Machine-learning estimates, not calculations

{"compound": "Ti(0001) in contact with wurtzite-type GaN(11−20)", "method": "estimated r2SCAN+rVV10", "remark": "this method failed its lab check", "interface separation energy [J m-2]": 3.58}
{"compound": "Er(0001) on AlN(0001)A", "method": "estimated r2SCAN+rVV10", "remark": "this method failed a lab check: work of separation", "work of separation per unit area [J m-2]": 3.72}